As3Bi4 (space group R-3m, #166) by ML-DFT (PBEsol) -> intrinsic resistivity at 300 K 26.0 micro-ohm cm
HfSiO4 with a crystalline Zr overlayer by ML-r2SCAN meta-GGA (remark: a learned potential made the glass) -> unrelaxed interfacial separation energy per unit area 3.08 J m-2
C6H7N3O (space group C2/c, #15), (0 0 1) surface by ML-r2SCAN+rVV10 -> specific surface energy 0.16 J m-2
In6LaSr (space group P4/mmm, #123) by ML-r2SCAN meta-GGA -> modulus of rigidity 25.5 GPa
amorphous (GeO2)0.974(La2O3)0.026 by ML-HSE06 hybrid DFT (remark: a learned potential made the glass) -> predicted electronic band gap taking tail states into account 4.78 eV
IrLaLi2H8 (space group P-3, #147) by ML-r2SCAN meta-GGA -> electron effective mass m* 0.80 m_0
HfO2 with a ScIr overlayer by ML-r2SCAN meta-GGA (remark: a learned potential made the glass) -> unrelaxed interfacial separation energy per unit area 3.61 J m-2
Sn(100) on a hexagonal GaN(0001)A substrate, coincidence cell 2 by ML-r2SCAN+rVV10 (remark: this method failed a lab check) -> ideal work of separation (W_sep) 2.08 J m-2
Gd8PbO13 (space group C2/m, #12) by ML-r2SCAN meta-GGA -> formation enthalpy -3.47 eV/atom
CdIn2O4 (space group R-3m) by ML-r2SCAN+rVV10 -> formation enthalpy -1.62 eV/atom
amorphous Ge12Sb12Te61S15 (at.%) by ML-r2SCAN+rVV10 (remark: a learned potential made the glass) -> density ρ 5.22 g/cm3
Mg2O3H2 (space group P-3m1, #164) by ML-r2SCAN+rVV10 -> electron effective mass m* 0.46 m_0
Al9Cu2Y3 (space group Immm, #71), neutral vacant aluminum site (Va_Al), Al-rich by ML-r2SCAN meta-GGA -> ΔE_f 1.22 eV
GaIn2Li3Te6 (space group I-42d, #122) by ML-G0W0 with spin-orbit coupling -> predicted band gap 2.54 eV
Mg2BaP2 (space group P4/nmm, #129) by ML-r2SCAN meta-GGA -> formation enthalpy -1.12 eV/atom
amorphous (Al2O3)0.295(La2O3)0.256(HfO2)0.45 by ML-r2SCAN+rVV10 (remark: a learned potential made the glass) -> E_form -3.58 eV/atom